Li₈Zr₉Ge₆O₃₄ in P4₁2₁2, no. 92 by ML-r2SCAN -> electronic permittivity by r2SCAN 3.76
Ga2MoN4 in R-3 by ML-r2SCAN -> electronic permittivity by r2SCAN 6.30